README: all listed values are machine-learned estimates of what the stated method would give and should not be cited as calculations or measurements. Some random noise has been added.

Question: For the N-Cr pair (N_i–Cr_i) in β-silicon nitride (P63/m, No. 176), what is the E_b for neutral defects (> 0 is attractive) in surrogate DFT-HSE06? Answer: 5.9 eV.
According to surrogate DFT-HSE06, the association energy for neutral pair from neutral constituents (positive if bound) for Bi on O's site next to Mn on Sr's site in tetragonal SrTiO3 (I4/mcm) equals 6.1 eV.
Density functional theory with surrogate DFT-HSE06 puts the binding energy (positive if they attract) (between neutral defects) for the Sn_Ga-As_O associate in beta-gallium oxide (No. 12) at 1.71 eV.
As for the vacancy-Li pair (V_O–Li_i) in alpha-aluminum oxide (No. 167), the pairing energy (isolated defects minus complex) for neutral pair from neutral constituents with surrogate DFT-HSE06 comes out at 1.9 eV.
At the surrogate DFT-HSE06 level, the binding energy for neutral defects (positive if bound) for As on O's site next to interstitial Au in InGaZnO4 (P2/m, an ordered alloy) is 0.47 eV.
Checked the surrogate DFT-HSE06 binding energy of the complex (positive = bound) for neutral defects for a Cl dopant on an As site paired with a S dopant on an As site in CuAu-type In0.5Ga0.5As (ordered alloy) and got about 0.2 eV.
Evaluating the Eb (energy released on pairing) for neutral pair from neutral constituents for Ta_i-Sb_O in hexagonal La2O3 with surrogate DFT-HSE06 gives 3.58 eV.
In surrogate DFT-HSE06, the binding energy Eb for neutral defects (positive = bound) associated with lithium at an interstitial site neighboring substitutional lithium on the boron site in cubic BAs is 2.23 eV.
System: a vacant oxygen site next to iron at an interstitial site in baddeleyite (ZrO$_2$); functional: surrogate DFT-HSE06; binding energy E$_b$ (positive if bound) for neutral pair from neutral constituents: about 1.7 eV.
What does surrogate DFT-HSE06 give for the binding energy (positive if they attract) (between neutral defects) of interstitial N next to interstitial W in zinc-blende InP (F-43m)? about 3.46 eV.
The surrogate DFT-HSE06 value of the pair binding energy (neutral defects, energy cost of separating the pair) for the Fe–Bi complex (Fe$_\text{i}$–Bi$_\text{O}$) in hexagonal La$_{2}$O$_{3}$ is 3.5 eV.
The surrogate DFT-HSE06 prediction for the pair binding energy (positive if bound) for neutral pair from neutral constituents of a defect pair of interstitial B and interstitial Mo in 3C-SiC is about 2.13 eV.
Based on surrogate DFT-HSE06, the E_b (positive means attraction) for neutral defects for a defect pair of a vanadium substitutional on Zn and an Au interstitial in wurtzite ZnO (#186) is estimated at about 0.97 eV.
